Learned estimates of DFT results (not calculations).

ML-HSE06 + spin-orbit coupling run on In0.9375Ga0.0625As0.9375Sb0.0625/Al0.25Ga0.75Sb heterojunction, pseudomorphic on InAs(001) (remark: this method failed a lab check) finished: valence band offset ΔE_v (positive if lower in Al0.25Ga0.75Sb) = -0.4 eV
ML-HSE06 + spin-orbit coupling run on GaSb/In0.3125Al0.6875As heterojunction, pseudomorphic on InP(001) (remark: this method failed a lab check) finished: valence band offset ΔE_v (positive if lower in In0.3125Al0.6875As) = 1.2 eV
ML-HSE06 + spin-orbit coupling run on In0.5Ga0.5As/Al0.5Ga0.5As0.125Sb0.875 heterojunction, pseudomorphic on InP(001) (remark: this method failed a lab check) finished: valence band offset ΔE_v (positive if lower in Al0.5Ga0.5As0.125Sb0.875) = -0.5 eV
ML-HSE06 + spin-orbit coupling run on AlAs0.8125P0.1875/Si0.75Ge0.25 on Si0.5Ge0.5(001) (remark: this method failed a lab check) finished: valence band offset ΔE_v (positive if lower in Si0.75Ge0.25) = -0.6 eV
ML-HSE06 + spin-orbit coupling run on Si0.21875Ge0.78125/Sn heterojunction, pseudomorphic on Si0.5Ge0.5(001) (remark: this method failed a lab check) finished: valence band offset ΔE_v (positive if lower in Sn) = -0.3 eV
ML-HSE06 + spin-orbit coupling run on GaN/In0.0625Al0.3125Ga0.625N heterojunction, pseudomorphic on Al0.5625Ga0.4375N(0001) (remark: this method failed a lab check) finished: valence band offset ΔE_v (positive if lower in In0.0625Al0.3125Ga0.625N) = 0.1 eV
ML-HSE06 + spin-orbit coupling run on AlSb/In0.1875Al0.6875Ga0.125Sb on GaSb(001) (remark: this method failed a lab check) finished: valence band offset ΔE_v (positive if lower in In0.1875Al0.6875Ga0.125Sb) = -0.2 eV
ML-HSE06 + spin-orbit coupling run on In0.5Al0.1875Ga0.3125As/Al0.125Ga0.875As0.6875Sb0.3125 heterojunction, pseudomorphic on GaAs(110) (remark: this method failed a lab check) finished: valence band offset ΔE_v (positive if lower in Al0.125Ga0.875As0.6875Sb0.3125) = -0.3 eV